Machine-learning estimates, not calculations

At the ML-estimated HSE06 level, the F–N complex (F_i–N_i) in m-hafnium dioxide (remark: shallow levels aren't counted) shows a (2−/4−) thermodynamic transition level above the valence band edge of 3.9 eV.